formula	symmetry	functional	estimated energy band gap [eV]
Ag2BeP8	P2_1/c	ML-r²SCAN	0.8